Surrogate-model predictions

{"compound": "2H-molybdenum disulphide", "space_group": "P63/mmc", "system": "Ge–H complex (Ge_Mo–H_i)", "method": "ML-HSE06", "pair binding energy (isolated defects minus complex) for Ge_Mo^{-} + H_i^{+} → (Ge_Mo-H_i)^{0} [eV]": 0.89}
{"compound": "gallium(III) oxide", "space_group": "C2/m", "system": "diffusion of the P_Ga-V_Ga complex, β-phase, charge state -3", "method": "ML-predicted r²SCAN", "migration barrier [eV]": 3.21}
{"compound": "zirconium dioxide", "space_group": "P21/c", "system": "Si hopping between interstitial positions, monoclinic, charge state -2", "method": "ML-predicted r²SCAN", "migration barrier [eV]": 1.98}
{"compound": "m-hafnia", "system": "B–W complex (B_Hf–W_Hf)", "method": "estimated HSE06", "remark": "shallow levels aren't counted", "(2+/+) thermodynamic transition level above the valence band edge [eV]": 0.54}
{"compound": "α-Al2O3", "space_group": "R-3c", "system": "C on Al's site next to interstitial Li", "method": "surrogate HSE06", "pair binding energy (isolated defects minus complex) for C_Al^{3-} + Li_i^{-} → (C_Al-Li_i)^{4-} [eV]": 4.29}
{"compound": "rutile titania", "space_group": "P42/mnm", "system": "W–N complex (W_Ti–N_i)", "method": "estimated HSE06", "pair binding energy (isolated defects minus complex) for W_Ti^{0} + N_i^{-} → (W_Ti-N_i)^{-} [eV]": 0.32}
{"compound": "zinc-blende SiGe", "system": "Ga–C complex (Ga_Si–C_i), an ordered alloy", "method": "estimated HSE06", "pair binding energy (isolated defects minus complex) for Ga_Si^{-} + C_i^{+} + h⁺ → (Ga_Si-C_i)^{+} [eV]": 0.63}
{"compound": "cubic zinc sulphide", "system": "Nb–Cu complex (Nb_Zn–Cu_i)", "method": "ML-estimated HSE06", "pair binding energy (isolated defects minus complex) for Nb_Zn^{-} + Cu_i^{+} → (Nb_Zn-Cu_i)^{0} [eV]": 1.03}
{"compound": "silicon", "system": "Bi–Mn complex (Bi_Si–Mn_i)", "method": "surrogate HSE06", "remark": "shallow levels aren't counted", "(+/0) thermodynamic transition level above the valence band edge [eV]": 0.83}
{"compound": "stannous oxide", "space_group": "P4/nmm", "system": "Re hopping between interstitial positions, tetragonal, charge state +2", "method": "ML-r²SCAN", "migration barrier [eV]": 1.19}
{"compound": "germanium", "system": "P–Te complex (P_Ge–Te_Ge)", "method": "estimated HSE06", "pair binding energy (isolated defects minus complex) for Fermi energy at the conduction band edge [eV]": 0.33}
{"compound": "4H-silicon carbide", "space_group": "P63mc", "system": "F–Cr complex (F_C–Cr_i)", "method": "surrogate HSE06", "remark": "shallow levels aren't counted", "(0/-) thermodynamic transition level above the valence band edge [eV]": 2.83}
{"compound": "Si2N2O", "space_group": "Cmc21", "system": "Ga on Si's site next to Ge on Si's site", "method": "ML-predicted HSE06", "remark": "shallow levels aren't counted", "(0/-) thermodynamic transition level above the valence band edge [eV]": 0.87}
{"compound": "zinc(II) oxide", "system": "C–Zn complex (C_O–Zn_i)", "method": "ML-predicted HSE06", "pair binding energy (isolated defects minus complex) for C_O^{-} + Zn_i^{2+} + e⁻ → (C_O-Zn_i)^{0} [eV]": 2.17}
{"compound": "HZO", "space_group": "Pc", "system": "Re–Na complex (Re_Hf–Na_i), an ordered alloy", "method": "ML-estimated HSE06", "pair binding energy (isolated defects minus complex) for Re_Hf^{-} + Na_i^{+} → (Re_Hf-Na_i)^{0} [eV]": 0.47}
{"compound": "gallium antimonide", "system": "diffusion of the Ti_Ga-V_Ga complex, charge state -2", "method": "ML-predicted HSE06", "migration barrier [eV]": 1.83}